Predictions of a model fitted to DFT for materials that may not exist (not simulated directly).

[ML-r2SCAN+rVV10] Sr6VPt10Rh (space group Cm): plasma frequency = 2.44 eV
[ML-r2SCAN meta-GGA] Y2Zr2Cu3 (space group No. 12): plasma frequency = 2.56 eV
[ML-r2SCAN meta-GGA] Sc2GaSn3 (space group No. 141): plasma frequency = 4.19 eV
[ML-r2SCAN meta-GGA] Hf6InSn (space group No. 38): plasma frequency = 2.71 eV
[ML-r2SCAN meta-GGA] Nb2Pt3Ga (space group No. 194): plasma frequency = 3.34 eV
[ML-r2SCAN meta-GGA] TiAu4Al (space group Cmmm): plasma frequency = 3.52 eV
[ML-r2SCAN+rVV10] Nb2NiSe5 (space group No. 63): plasma frequency = 0.96 eV
[ML-r2SCAN+rVV10] AgSb2Se4 (space group No. 12): plasma frequency = 2.71 eV
[ML-r2SCAN meta-GGA] HfNb2SiSb (space group No. 10): plasma frequency = 3.29 eV
[ML-r2SCAN meta-GGA] CoRh2 (space group No. 8): plasma frequency = 5.10 eV
[ML-r2SCAN meta-GGA] Co4Ni4Pt (space group No. 139): plasma frequency = 5.86 eV
[ML-r2SCAN meta-GGA] NbMoRh3 (space group No. 15): plasma frequency = 4.32 eV
[ML-r2SCAN+rVV10] NiInZrTe3 (space group No. 11): plasma frequency = 1.84 eV
[ML-r2SCAN meta-GGA] Al2V2AuC3 (space group No. 194): plasma frequency = 3.12 eV
[ML-r2SCAN meta-GGA] RhCu3Pd (space group No. 11): plasma frequency = 4.00 eV
[ML-r2SCAN meta-GGA] NiIr2 (space group Pnma): plasma frequency = 3.99 eV
[ML-r2SCAN meta-GGA] Li2Zn4As (space group No. 123): plasma energy in r2SCAN = 5.95 eV
[ML-r2SCAN meta-GGA] Sc2Pd6As3 (space group P-62m): plasma frequency = 2.72 eV
[ML-r2SCAN meta-GGA] Sr3Ag3Zn (space group C2/m): plasma frequency = 3.10 eV
[ML-r2SCAN meta-GGA] Sr2Ca18Y3Mg5Cu8 (space group No. 160): plasma frequency = 2.08 eV
[ML-r2SCAN meta-GGA] PtAgBi (space group No. 6): plasma frequency = 5.13 eV
[ML-r2SCAN meta-GGA] ScTa2Ga4 (space group I4/mmm): plasma frequency = 3.80 eV
[ML-r2SCAN meta-GGA] Cr5Mn6Ge (space group Cmmm): plasma frequency = 3.44 eV
[ML-r2SCAN, from the Fermi surface] Sc3Ge4 (space group No. 11): mean plasma frequency = 3.09 eV
[ML-r2SCAN meta-GGA] SrSc2Rh4Ge4 (space group No. 6): plasma frequency = 2.72 eV
[ML-r2SCAN meta-GGA] Sc3CdBiIr2Rh (space group No. 216): plasma frequency = 3.55 eV
[ML-r2SCAN meta-GGA] W2CuAl5 (space group No. 123): plasma frequency = 1.95 eV
[ML-r2SCAN meta-GGA] Al2Co2Ni13Ag5Pd12 (space group No. 71): plasma frequency = 4.47 eV
[ML-r2SCAN meta-GGA] Ca2Rh2Si (space group No. 15): plasma frequency = 2.81 eV
[ML-r2SCAN meta-GGA] Ni5Rh15Se32 (space group No. 216): plasma frequency = 1.40 eV
[ML-r2SCAN, from the Fermi surface] Pt2SnS3 (space group No. 164): mean plasma frequency = 2.63 eV
[ML-r2SCAN meta-GGA] Zr4RuBi2 (space group No. 140): plasma frequency = 1.91 eV